Task: estimate the ML-HSE06 hybrid DFT result for Mg substituting for La (MgLa) in tetragonal La2Ag2O2TeSe in P4mm (remark: further charges may be stable).
Answer: trap level E_t − E_v (0/-) 0.00 eV

Q: What does ML-HSE06 hybrid DFT give for H in an interstitial position (H_i) in trigonal Se in P3121 (remark: further charges may be stable)?
A: The trap level E_t − E_v (0/-) is 0.91 eV.

Task: estimate the ML-HSE06 hybrid DFT result for N on O's site in Sr2SiO4 in Pnma (remark: further charges may be stable).
Answer: trap level E_t − E_v (0/-) 2.84 eV

Task: estimate the ML-r²SCAN+rVV10 with HSE06 band edges result for vanadium substituting for Cu in tetragonal Cu2WS4 in I-42m (remark: further charges may be stable).
Answer: trap level E_t − E_v (0/-) 2.15 eV

Q: What does ML-HSE06 hybrid DFT give for Ag on Si's site in Os2Si3 in Pbcn (remark: further charges may be stable)?
A: The trap level E_t − E_v (0/-) is 0.25 eV.

Task: estimate the ML-DD-RSH-CAM result for Ga substituting for Ag (GaAg) in triclinic Ag2AsSe3 in P-1 (remark: further charges may be stable).
Answer: trap level E_t − E_v (0/-) 1.28 eV

Task: estimate the ML-r²SCAN+rVV10 with HSE06 band edges result for Li substituting for Ca (LiCa) in tetragonal ordered Sr0.5Ca0.5Se in P4/nmm (remark: further charges may be stable).
Answer: trap level E_t − E_v (0/-) 0.43 eV

Task: estimate the ML-r²SCAN with HSE06 band edges result for Hf substituting for Ti (HfTi) in monoclinic ordered Zr0.5Ti0.5O2 in P2/c (remark: further charges may be stable).
Answer: trap level E_t − E_v (0/-) 4.65 eV

Task: estimate the ML-r²SCAN with HSE06 band edges result for Co substituting for Rh (CoRh) in rhombohedral Sr3GaRhO6 in R-3c (remark: further charges may be stable).
Answer: trap level E_t − E_v (0/-) 2.02 eV

Task: estimate the ML-r²SCAN with HSE06 band edges result for an Ag vacancy (VAg) in tetragonal Ag4GeO4 in P42/n (remark: further charges may be stable).
Answer: trap level E_t − E_v (0/-) 0.35 eV

Q: What does ML-DD-RSH-CAM give for the Rh self-interstitial (Rh_i) in Rh2O3(II) (remark: further charges may be stable)?
A: The trap level E_t − E_v (0/-) is 2.49 eV.

Q: What does ML-DD-RSH-CAM give for Y substituting for Sn (YSn) in orthorhombic B2SnS5 in Pbam (remark: further charges may be stable)?
A: The trap level E_t − E_v (0/-) is 0.48 eV.

Task: estimate the ML-r²SCAN with HSE06 band edges result for Mg substituting for La (MgLa) in orthorhombic La2(SeO3)3 in Pnma (remark: further charges may be stable).
Answer: trap level E_t − E_v (0/-) 1.18 eV

Q: What does ML-r²SCAN with HSE06 band edges give for As substituting for S (AsS) in cubic CaS in Fm-3m (remark: further charges may be stable)?
A: The trap level E_t − E_v (0/-) is 1.47 eV.

Task: estimate the ML-HSE06 hybrid DFT result for C substituting for N (CN) in cubic Ca3BiN in Pm-3m (remark: further charges may be stable).
Answer: trap level E_t − E_v (0/-) 0.49 eV

Task: estimate the ML-r²SCAN with HSE06 band edges result for a H vacancy (VH) in orthorhombic Ge(OH)Cl in Pnma (remark: further charges may be stable).
Answer: trap level E_t − E_v (0/-) 1.31 eV